Estimates for ideal, clean interfaces

Formula	Functional	Remark	Result
rhombohedral Y₂C(10-14) on hexagonal NbSe₂(0001)	ML-estimated r2SCAN+rVV10	-	work of interfacial separation 2 J m-2
Ni(001) in contact with YB₆(111)	ML-estimated r2SCAN+rVV10	this method has passed no lab check, and failed one on pairs that react	work of separation (WoS) 3.46 J m-2
P63/mmc Ti(0001) on Pm-3m KHgF3(110)	ML-estimated r2SCAN+rVV10	this method failed a lab check: work of separation	work of interfacial separation 4.79 J m-2
hexagonal NbB₂(10-11) on B2 HoRh(111)	ML-estimated r2SCAN+rVV10	-	work of interfacial separation 3.35 J m-2
Cmcm TiSi2(021) on Pm-3n V3Si(100)	ML-estimated r2SCAN+rVV10	-	work of interfacial separation 3.69 J m-2
cubic La(111) on rhombohedral NiS(02-21)	ML-estimated r2SCAN+rVV10	-	work of interfacial separation 3.31 J m-2
P63mc CdSe(11-20) on R-3c Ga2O3(01-12)	ML-estimated r2SCAN+rVV10	-	work of interfacial separation 0.89 J m-2
P-3m1 Sb2Te(0001) on Fm-3m KF(100)	ML-estimated r2SCAN+rVV10	this method failed a lab check: work of separation	work of interfacial separation 0.18 J m-2
Pnma GdAlO3(001) on P42/nmc HfO2(001)	ML-estimated r2SCAN+rVV10	-	work of interfacial separation 1.79 J m-2
hexagonal La(0001) on orthorhombic Ti₆Ge₅(010)	ML-estimated r2SCAN+rVV10	-	work of interfacial separation 2.66 J m-2
CsCl-type SmRh(111) on cubic GaSb(111)A	ML-estimated r2SCAN+rVV10	this method failed a lab check: work of separation	work of interfacial separation 2.32 J m-2
antifluorite Li₂O(111) on cubic SrCl₂(111)	ML-estimated r2SCAN+rVV10	-	work of interfacial separation 0.22 J m-2
rhombohedral Bi₃Se₄(0001) on cubic AlP(110)	ML-estimated r2SCAN+rVV10	this method failed a lab check: work of separation	work of interfacial separation 0.89 J m-2
Pm-3m Cu3Au(110) on I-42d SiO2(110)	ML-estimated r2SCAN+rVV10	this method failed a lab check: work of separation	work of interfacial separation 1.46 J m-2
Pm-3m NbRh3(111) on Fm-3m HfO2(111)	ML-estimated r2SCAN+rVV10	this method failed a lab check: work of separation	work of interfacial separation 1.63 J m-2
η′-Cu₆Sn₅(001) on tetragonal K₂PtCl₄(201)	ML-estimated r2SCAN+rVV10	this method failed a lab check: work of separation	work of interfacial separation 0.39 J m-2
tetragonal TiAl(001) on tetragonal K₂PdCl₄(001)	ML-estimated r2SCAN+rVV10	this method failed a lab check: work of separation	work of interfacial separation 0.25 J m-2
tetragonal CoGa₃(001) on fcc Ag(111)	ML-estimated r2SCAN+rVV10	-	work of interfacial separation 2.09 J m-2
P21/m Bi2In4S9(001) on Fd-3m La2Zr2O7(110)	ML-estimated r2SCAN+rVV10	-	work of interfacial separation 0.74 J m-2
B2 HoRh(110) on bcc Ta(100)	ML-estimated r2SCAN+rVV10	-	work of interfacial separation 3.7 J m-2
tetragonal Pd₄Se(100) on C15 YPt₂(100)	ML-estimated r2SCAN+rVV10	-	work of interfacial separation 4.13 J m-2
C15 LuIr₂(110) on hexagonal Cr₂AlC(0001)	ML-estimated r2SCAN+rVV10	-	work of interfacial separation 4.71 J m-2
I4/mmm OsAl2(001) on Pnnm OsSb2(101)	ML-estimated r2SCAN+rVV10	-	work of interfacial separation 2.7 J m-2
fcc Pt(111) on cubic Mg₂Sn(111)	ML-estimated r2SCAN+rVV10	this method failed a lab check: work of separation	work of interfacial separation 2.48 J m-2